| Crystal | Space group | Case | Functional | Defect formation energy [eV] |
|---|---|---|---|---|
| Ni₂Pd₄GaSb₅ | Pmc2₁, #26 | neutral Ni vacancy (V_Ni), Ni-rich | ML-r²SCAN | 0.89 |
| SbInSe₃ | R3m, #160 | neutral Se vacancy (V_Se), Se-rich | ML-r2SCAN+rVV10 | 1.65 |